Predictions of a model fitted to DFT for possibly hypothetical materials (not calculations):

Mn₃Cd₃MoW₂O₁₈ (P1) / ML-r2SCAN+U (remark: without LO-TO splitting) / highest-frequency Γ mode without LO–TO splitting 893 1/cm
K₃In₇Si₂Cl₆F₁₈ (P4/mmm) / ML-r²SCAN (remark: without LO-TO splitting) / highest-frequency Γ mode without LO–TO splitting 800 1/cm
Ta₂V₄O₁₅ (P4/n) / ML-r²SCAN (remark: without LO-TO splitting) / highest-frequency Γ mode without LO–TO splitting 1055 1/cm
Mg4CdSe5 (R3m) / ML-r2SCAN+rVV10 (remark: without LO-TO splitting) / highest-frequency Γ mode without LO–TO splitting 329 1/cm
CaMgSi₂P₄ (I4̄) / ML-r²SCAN (remark: without LO-TO splitting) / highest-frequency Γ mode without LO–TO splitting 494 1/cm
La2Ni8As (Amm2) / ML-r2SCAN+rVV10 (remark: without LO-TO splitting) / highest-frequency Γ mode without LO–TO splitting 315 1/cm
AlCrV₂Se₈ (C2/m) / ML-r2SCAN+U (remark: without LO-TO splitting) / highest-frequency Γ mode without LO–TO splitting 352 1/cm
LiGaSe₂ (LGSe) (I4̄2d) / ML-r2SCAN+rVV10 (remark: without LO-TO splitting) / highest-frequency Γ mode without LO–TO splitting 351 1/cm
As24V2O41 (P222) / ML-r²SCAN (remark: without LO-TO splitting) / highest-frequency Γ mode without LO–TO splitting 901 1/cm
Ag₃GaSiO₅ (P4̄) / ML-r²SCAN (remark: without LO-TO splitting) / highest-frequency Γ mode without LO–TO splitting 935 1/cm
Sr5W2N7 (P1) / ML-r²SCAN (remark: without LO-TO splitting) / highest-frequency Γ mode without LO–TO splitting 931 1/cm
Na₃InSe₃ (P2₁/c) / ML-r²SCAN (remark: without LO-TO splitting) / highest-frequency Γ mode without LO–TO splitting 253 1/cm
RbLuNiO3 (Cmcm) / ML-r²SCAN (remark: without LO-TO splitting) / highest-frequency Γ mode without LO–TO splitting 654 1/cm
NaCdBSe₃ (P1̄) / ML-r2SCAN+rVV10 (remark: without LO-TO splitting) / highest-frequency Γ mode without LO–TO splitting 752 1/cm
Sc₂SiO₅ (scandium oxyorthosilicate) (Amm2) / ML-r²SCAN (remark: without LO-TO splitting) / highest-frequency Γ mode without LO–TO splitting 986 1/cm
Pd₃AsO₄ (Amm2) / ML-r2SCAN+U (remark: without LO-TO splitting) / highest-frequency Γ mode without LO–TO splitting 699 1/cm
Ti₃Ta₄W₂ (P1̄) / ML-r²SCAN (remark: without LO-TO splitting) / highest-frequency Γ mode without LO–TO splitting 267 1/cm
Sn3Te4Se2 (Cc) / ML-HSE06+D3 (remark: without LO-TO splitting) / highest-frequency Γ mode without LO–TO splitting 229 1/cm
SnPo4Se10 (P21/m) / ML-r2SCAN+rVV10 (remark: without LO-TO splitting) / highest-frequency Γ mode without LO–TO splitting 222 1/cm
KMgVF6 (R3) / ML-r2SCAN+U (remark: without LO-TO splitting) / highest-frequency Γ mode without LO–TO splitting 591 1/cm
CaSiVO₆ (P4₂nm) / ML-r2SCAN+U (remark: without LO-TO splitting) / highest-frequency Γ mode without LO–TO splitting 909 1/cm
ScSn₃ (Cccm) / ML-r²SCAN (remark: without LO-TO splitting) / highest-frequency Γ mode without LO–TO splitting 208 1/cm
ZnIn₂Te₂S₂ (C2) / ML-r2SCAN+rVV10 (remark: without LO-TO splitting) / highest-frequency Γ mode without LO–TO splitting 303 1/cm
Mg₂BSbO₆ (P1) / ML-r2SCAN+U (remark: without LO-TO splitting) / highest-frequency Γ mode without LO–TO splitting 1009 1/cm
RbSrMgBi2 (Cmc21) / ML-r2SCAN+rVV10 (remark: without LO-TO splitting) / highest-frequency Γ mode without LO–TO splitting 221 1/cm
GeTa₂O₇ (Cm) / ML-r²SCAN (remark: without LO-TO splitting) / highest-frequency Γ mode without LO–TO splitting 975 1/cm
NaCrP₂O₇ (sodium chromium pyrophosphate) (C2) / ML-r2SCAN+U (remark: without LO-TO splitting) / highest-frequency Γ mode without LO–TO splitting 1192 1/cm
ZnV3Se8 (P-1) / ML-r²SCAN (remark: without LO-TO splitting) / highest-frequency Γ mode without LO–TO splitting 321 1/cm
CsAlSbH (P4/ncc) / ML-r2SCAN+rVV10 (remark: without LO-TO splitting) / highest-frequency Γ mode without LO–TO splitting 1451 1/cm
Ag2InGaO4 (P-3m1) / ML-r²SCAN (remark: without LO-TO splitting) / highest-frequency Γ mode without LO–TO splitting 670 1/cm
IrPdPt₃ (P1̄) / ML-r²SCAN (remark: without LO-TO splitting) / highest-frequency Γ mode without LO–TO splitting 205 1/cm
Cs₃AlP₂ (P2₁/c) / ML-r2SCAN+rVV10 (remark: without LO-TO splitting) / highest-frequency Γ mode without LO–TO splitting 519 1/cm